{"compound": "Si2H3Cl3", "space_group": "Pnma", "method": "ML-r2SCAN+rVV10", "hole effective mass m_p* [m_0]": 2.27}
{"compound": "GdSi2 on 4H-SiC(0001)", "method": "ML-r2SCAN with HSE06 band edges", "remark": "this method failed a lab check; 4f levels left out", "E_c − E_F at the interface [eV]": 1.08}